crystal	space group	method	remark	result
RbBCl3	Pnnm	ML-HSE06+D3	-	predicted energy gap 6.22 eV
MgAu deposited on ZnSe(001)	-	ML-r2SCAN with HSE06 band edges	this method failed a lab check	φBn 0.73 eV